Surrogate-model predictions

We ran surrogate r²SCAN+rVV10 on the Zr(0001)–WSi₂(001) (molybdenum disilicide type) interface (remark: this method has passed no lab check, and failed one on pairs that react) and found that its separation work is 4.28 J/m^2.
We ran surrogate r²SCAN+rVV10 on tetragonal NbP(101) on a cubic FeNi₃(110) substrate and found that its ideal work of separation (W_sep) is 3.96 J/m^2.
When rhombohedral Ba₂NF(01-12) on a cubic Cs₂TeBr₆(111) substrate is calculated with surrogate r²SCAN+rVV10, the ideal work of separation (W_sep) is 0.44 J/m^2.
When cubic TiN(100) on a Mn5Si3-type Y₅Si₃(10-10) substrate is calculated with surrogate r²SCAN+rVV10, the ideal work of separation (W_sep) is 1.68 J/m^2.
We ran surrogate r²SCAN+rVV10 on C40 TaGe₂(0001) on a tetragonal KInTe₂(100) substrate (remark: this method failed a lab check: work of separation) and found that its ideal work of separation (W_sep) is 1.11 J/m^2.
When the CuZn(110)–Sn-ended Zr₂SnC(0001) (211 MAX type) interface is calculated with surrogate r²SCAN+rVV10 (remark: this method has passed no lab check, and failed one on pairs that react), the separation work is 2.25 J/m^2.
We ran surrogate r²SCAN+rVV10 on Fd-3m La2Hf2O7(110) on F-43m BeSe(110) and found that its ideal work of separation (W_sep) is 1.06 J/m^2.
When orthorhombic CoGe₂(111) on a cubic GaP(100) substrate is calculated with surrogate r²SCAN+rVV10 (remark: this method failed a lab check: work of separation), the ideal work of separation (W_sep) is 2.05 J/m^2.
When hexagonal NbSe₂(0001) on a tetragonal FePt(101) substrate is calculated with surrogate r²SCAN+rVV10, the ideal work of separation (W_sep) is 1.31 J/m^2.
We ran surrogate r²SCAN+rVV10 on orthorhombic Cu₂SnTe₃(010) on a fcc Cu(111) substrate and found that its ideal work of separation (W_sep) is 1.35 J/m^2.
We ran surrogate r²SCAN+rVV10 on the Cd(0001)–ZrN(001) (rock salt type) interface (remark: this method has passed no lab check, and failed one on pairs that react) and found that its separation work is 1.34 J/m^2.
When trigonal Ta₂C(0001) on a cubic MgS(100) substrate is calculated with surrogate r²SCAN+rVV10 (remark: this method failed a lab check: work of separation), the ideal work of separation (W_sep) is 1.65 J/m^2.
We ran surrogate r²SCAN+rVV10 on cubic FeCo(110) on a Ruddlesden-Popper Ca₃Ti₂O₇(100) substrate (remark: this method failed a lab check: work of separation) and found that its ideal work of separation (W_sep) is 0.99 J/m^2.
When hexagonal V₂AlC(0001) on a TiSi2-type RuAl₂(111) substrate is calculated with surrogate r²SCAN+rVV10 (remark: this method failed a lab check: work of separation), the ideal work of separation (W_sep) is 3.63 J/m^2.
We ran surrogate r²SCAN+rVV10 on L12 ThRh₃(100) on a cubic Pd₃Sn(111) substrate and found that its ideal work of separation (W_sep) is 3.38 J/m^2.
We ran surrogate r²SCAN+rVV10 on CsCl-type TbZn(110) on an orthorhombic V₃B₄(001) substrate and found that its ideal work of separation (W_sep) is 3.55 J/m^2.
We ran surrogate r²SCAN+rVV10 on rhombohedral TlErS₂(0001) on an orthorhombic Ba₂ZnAs₂(010) substrate and found that its ideal work of separation (W_sep) is 0.37 J/m^2.
When Fm-3m Rh(110) on Pa-3 RuTe2(100) is calculated with surrogate r²SCAN+rVV10 (remark: this method failed a lab check: work of separation), the ideal work of separation (W_sep) is 2.37 J/m^2.
We ran surrogate r²SCAN+rVV10 on tetragonal NbPd₃(001) on a cubic ScAs(100) substrate and found that its ideal work of separation (W_sep) is 2.95 J/m^2.
When monoclinic Ni₃Sn₄(001) on a cubic FeCo(110) substrate is calculated with surrogate r²SCAN+rVV10, the ideal work of separation (W_sep) is 3.07 J/m^2.
When the Au(001)–B-ended Mo₂B(001) (CuAl2 type) interface is calculated with surrogate r²SCAN+rVV10 (remark: this method has passed no lab check, and failed one on pairs that react), the separation work is 2.94 J/m^2.
We ran surrogate r²SCAN+rVV10 on WC-type MoP(10-10) on a cubic CoSi₂(111) substrate and found that its ideal work of separation (W_sep) is 2.35 J/m^2.
When tetragonal Cu₂HgSiTe₄(110) on an orthorhombic LaYO₃(100) substrate is calculated with surrogate r²SCAN+rVV10, the ideal work of separation (W_sep) is 0.82 J/m^2.
When hexagonal Zr₅Si₃(0001) on a rhombohedral KLaTe₂(0001) substrate is calculated with surrogate r²SCAN+rVV10 (remark: this method failed a lab check: work of separation), the ideal work of separation (W_sep) is 0.74 J/m^2.